Neither calculated nor measured, every value below is a machine-learned model's estimate of what the named method would find. Some random noise has been added.

As for a dopant-vacancy complex of composition PGa2V in diamond cubic Si (Fd-3m), the total association energy (energy released when the vacancy and all dopants come together, all species neutral) with surrogate HSE06 comes out at 4.3 eV.
In the case of the complex formed when a single O interstitial joins a vacancy decorated with four Zn on adjacent substitutional sites in Si (remark: all defects neutral), the stepwise interstitial binding energy from surrogate HSE06 is 1.3 eV.
The short answer is that the surrogate HSE06 association energy (neutral pair from neutral constituents, energy released on pairing) for Sc on Si's site next to interstitial Nb in diamond cubic Si (Fd-3m) is 2.14 eV.
The surrogate HSE06 result for the overall binding energy of a vacancy with two As and two Te on neighbouring lattice sites in silicon (remark: all defects neutral) is 9.34 eV.
Within surrogate HSE06, the pairing energy for neutral defects (energy cost of separating the pair) for a pair made of a fluorine substitutional and the hafnium interstitial in Ge (germanium) comes to 2.45 eV.
The pair binding energy (neutral pair from neutral constituents, isolated defects minus complex) for N at a substitutional site paired with a Hf interstitial in Si, according to surrogate HSE06, is 2.9 eV.
The table lists the surrogate HSE06 complex binding energy (energy released on pairing) for neutral pair from neutral constituents for the P_Ge–Cu_i pair in zinc-blende SiGe (F-43m, no. 216, ordered arrangement of the alloy atoms) as 0.4 eV.
Modelling In on the Ge site neighboring a Pt interstitial defect (In_Ge–Pt_i) in zinc-blende Si0.5Ge0.5 (F-43m, ordered alloy) with surrogate HSE06, one finds that the complex binding energy for neutral defects (isolated defects minus complex) is 1.4 eV.
The table lists the surrogate HSE06 E_bind (> 0 is attractive) for neutral pair from neutral constituents for Zr on Ge's site next to interstitial S in zinc-blende SiGe (F-43m, an ordered alloy) as about 2.3 eV.
At the surrogate HSE06 level, the pair binding energy for neutral pair from neutral constituents (energy released on pairing) for a Na_i-Fe_i pair in zinc-blende SiGe (an ordered alloy) is 0.82 eV.
In surrogate HSE06, the complex binding energy for neutral pair from neutral constituents (> 0 is attractive) associated with an interstitial vanadium atom neighboring an Ag atom occupying a Ge lattice site in zincblende Si0.5Ge0.5 (an ordered alloy) is 2.1 eV.
Note on B on Si's site next to interstitial Hf in diamond cubic Si (Fd-3m): binding energy (positive if they attract) (between neutral defects) with surrogate HSE06 is about 1.66 eV.
We report the surrogate HSE06 complex binding energy (isolated defects minus complex) for neutral defects for O_Si-Sc_Si in Si as 3.3 eV.
Our surrogate HSE06 estimate of the binding energy (positive if they attract) (between neutral defects) for a substitutional gallium impurity adjacent to the tantalum interstitial in diamond cubic silicon (Fd-3m, no. 227) is about 1.9 eV.
For one Mn atom in an interstitial position held at the vacancy-centred Te4V cluster in diamond cubic Si (Fd-3m), surrogate HSE06 gives the incremental binding energy (separate cluster and interstitial minus the combined complex, all neutral) as 0.4 eV.
Surrogate HSE06 predicts the association energy (neutral defects, positive means attraction) for the As$_{Ge}$–Cd$_{Ge}$ center in diamond-cubic Ge (Fd$\bar{3}$m) to be 1.6 eV.
